Machine-learning estimates, not calculations

Within ML-predicted HSE06, the (Nb_Zr + Ga_Si) complex in zircon (ZrSiO4) is found to have a binding energy (> 0 is attractive) for Ga_Si (q = -1) + Nb_Zr (q = 0) → (Ga_Si-Nb_Zr) (q = -1) of 0.14 eV.
Within surrogate HSE06, the (Cr_i + Te_O) complex in quartz (silicon(IV) oxide) (P3221) is found to have a binding energy (> 0 is attractive) for Te_O (q = 0) + Cr_i (q = +1) → (Te_O-Cr_i) (q = +1) of 0.76 eV.
Within ML-HSE06, the (W_Ga + Mn_Ga) complex in alpha-gallium mononitride (remark: shallow levels aren't counted) is found to have a (+1/0) thermodynamic transition level above the valence band edge of 2.44 eV.
Within ML-predicted r²SCAN, diffusion of the Re_Au-V_Au complex in fcc gold (Fm-3m) is found to have a migration barrier of 1.37 eV.
In on Hf's site next to Re on Hf's site in HfO2 (Pca21) was studied in surrogate HSE06, where its binding energy (> 0 is attractive) for In_Hf (q = -1) + Re_Hf (q = 0) → (In_Hf-Re_Hf) (q = -1) equals 0.07 eV.
The (N_i + N_C) complex in carbon (C) (Fd-3m) was studied in ML-estimated HSE06 (remark: shallow levels aren't counted), where its (0/-1) thermodynamic transition level above the valence band edge equals 4.9 eV.
Within ML-HSE06, the (Cd_Y + C_Y) complex in cubic yttrium sesquioxide (remark: shallow levels aren't counted) is found to have a (+3/+2) thermodynamic transition level above the valence band edge of 0.27 eV.
W_i diffusion in zincblende gallium monophosphide (F-43m) (q=+2) was studied in ML-HSE06, where its migration barrier equals 1.39 eV.
Within ML-predicted HSE06, the (N_i + As_O) complex in zincite (zinc monoxide) is found to have a binding energy (> 0 is attractive) for Fermi level at the valence band maximum of 1.2 eV.
Within ML-estimated HSE06, Na on Hf's site next to a vacancy of Hf in HfZrO4 (Pc) (an ordered alloy) is found to have a binding energy (> 0 is attractive) for Na_Hf (q = -3) + V_Hf (q = -4) → (Na_Hf-V_Hf) (q = -7) of -1.3 eV.
Within surrogate HSE06, Mo on Ga's site next to interstitial Na in β-Ga2O3 (C2/m) is found to have a binding energy (> 0 is attractive) for neutral pair from neutral constituents of 0.09 eV.
Within ML-predicted HSE06, Fe on Al's site next to a vacancy of Al in alpha-Al2O3 (R-3c) is found to have a binding energy (> 0 is attractive) for Fe_Al (q = +1) + V_Al (q = +1) → (Fe_Al-V_Al) (q = +2) of 0.4 eV.
Within estimated HSE06, the (O_i + Mn_i) complex in beta-trisilicon tetranitride is found to have a binding energy (> 0 is attractive) for neutral pair from neutral constituents of 3.32 eV.
Within ML-r²SCAN, Hf migration by the interstitial mechanism in AlN (P63mc) (wurtzite, charge 0) is found to have a migration barrier of 1.91 eV.
Br on Si's site next to Ti on Si's site in diamond cubic Si (Fd-3m) was studied in estimated HSE06, where its binding energy (> 0 is attractive) for neutral pair from neutral constituents equals 0.88 eV.
Within ML-predicted r²SCAN, Ta migration by the vacancy mechanism in SiC (P63mc) (4H, on Si's site, paired with a vacancy of Si, charge +3) is found to have a migration barrier of 5.14 eV.
Within ML-estimated HSE06, the (Ta_Cd + Ge_Cd) complex in zincblende cadmium(II) telluride is found to have a binding energy (> 0 is attractive) for Ge_Cd (q = +2) + Ta_Cd (q = +1) → (Ge_Cd-Ta_Cd) (q = +3) of -0.43 eV.
Within ML-predicted HSE06, the (Sn_In + Ga_P) complex in zincblende indium monophosphide (remark: shallow levels aren't counted) is found to have a (+2/+1) thermodynamic transition level above the valence band edge of 0.14 eV.
The (Re_In + Mg_In) complex in bixbyite diindium trioxide was studied in ML-estimated HSE06 (remark: shallow levels aren't counted), where its (+3/+2) thermodynamic transition level above the valence band edge equals 1.68 eV.
S_i diffusion in bulk 2H-tungsten(IV) selenide (P63/mmc) (q=-2) was studied in ML-HSE06, where its migration barrier equals 1.42 eV.
Within estimated HSE06, the (V_Cu + As_O) complex in cuprite (red copper oxide) (remark: shallow levels aren't counted) is found to have a (+1/0) thermodynamic transition level above the valence band edge of 0.68 eV.
Bi on Si's site next to C on Si's site in zinc-blende SiGe (F-43m) (an ordered alloy) was studied in ML-HSE06, where its binding energy (> 0 is attractive) for Bi_Si (q = -1) + C_Si (q = 0) → (Bi_Si-C_Si) (q = -1) equals 0.32 eV.
The (C_i + Al_Ge) complex in diamond-cubic germanium was studied in surrogate HSE06 (remark: shallow levels aren't counted), where its (+1/0) thermodynamic transition level above the valence band edge equals 0.08 eV.
The (Fe_B + Be_B) complex in cubic boron monoarsenide (F-43m) was studied in surrogate HSE06, where its binding energy (> 0 is attractive) for Be_B (q = -1) + Fe_B (q = -1) → (Be_B-Fe_B) (q = -2) equals -0.41 eV.